Surrogate-model predictions

cubic scandium oxide, (Ta(Sc)–C(i)) defect complex by surrogate HSE06 (remark: shallow levels aren't counted) → transition level above valence band (+6/+4) 1.88 eV
4H-SiC (P63mc), Ga on C's site next to vanadium (V, which isn't a vacancy) on Si's site by ML-estimated HSE06 (remark: shallow levels aren't counted) → transition level above valence band (+1/0) 0.66 eV
rhombohedral LaAlO3 (R-3c), As on O's site next to Ge on Al's site by ML-HSE06 (remark: shallow levels aren't counted) → transition level above valence band (+2/+1) 1.99 eV
β-gallium oxide, (F(O)–Mo(Ga)) defect complex by estimated HSE06 (remark: shallow levels aren't counted) → transition level above valence band (+3/+2) 1.62 eV
monoclinic HfZrO4 (HZO) (Pc), (In(Zr)–Zn(Hf)) defect complex, ordered alloy phase by surrogate HSE06 (remark: shallow levels aren't counted) → transition level above valence band (-1/-3) 1.43 eV
h-BN (P63/mmc), Zr on B's site next to interstitial Co by ML-estimated HSE06 (remark: shallow levels aren't counted) → transition level above valence band (+3/+2) 0.65 eV
m-hafnium oxide, aluminum at the hafnium position complexed with vanadium in an interstitial position by ML-predicted HSE06 (remark: shallow levels aren't counted) → transition level above valence band (+2/+1) 2.91 eV
InP (indium phosphide), (N(P)–Ta(In)) defect complex by ML-HSE06 (remark: shallow levels aren't counted) → transition level above valence band (+1/0) 0.98 eV
α-quartz silica (P3221), iron at the silicon position complexed with vanadium in an interstitial position by ML-predicted HSE06 (remark: shallow levels aren't counted) → transition level above valence band (+1/0) 4.48 eV
ZrSiO4 (I41/amd), Hf on Zr's site next to Si on Zr's site by ML-predicted HSE06 (remark: shallow levels aren't counted) → transition level above valence band (0/-1) 5.01 eV
rutile titanium dioxide, (P(Ti)–Te(O)) defect complex by ML-HSE06 (remark: shallow levels aren't counted) → transition level above valence band (+1/0) 3.23 eV
diamond-cubic Ge (Fd-3m), interstitial Cu next to interstitial Cu by ML-HSE06 (remark: shallow levels aren't counted) → transition level above valence band (+2/0) 0.66 eV